Values estimated by a neural network for real and hypothetical materials:

ML-r2SCAN gives Rh$_{6}$Pd$_{18}$Bi$_{3}$Sn$_{8}$ (P$\bar{4}$2m) a lightness (L*) of 80.3. ML-r2SCAN predicts that Ca2CuP (Amm2) has a lightness (L*) of 67.9. ML-r2SCAN gives BiPt$_{4}$Au (F$\bar{4}$3m) a lightness (L*) of 82.1. ML-r2SCAN+rVV10 predicts that Yb$_{8}$Si$_{3}$Te$_{3}$S (P$\bar{4}$b2) has a lightness (L*) of 64.2. ML-r2SCAN predicts that ordered Ba$_{0.75}$Ca$_{0.25}$Pd$_{2}$ (R3m) has a lightness (L*) of 77.2. ML-r2SCAN predicts that SnRuSr$_{2}$ (P4/mmm) has a lightness (L*) of 78.9. ML-r2SCAN predicts that TiPtCuZn (F-43m) has a lightness (L*) of 76.4. ML-r2SCAN predicts that Be$_{4}$CuSr (C2/m) has a lightness (L*) of 78.7.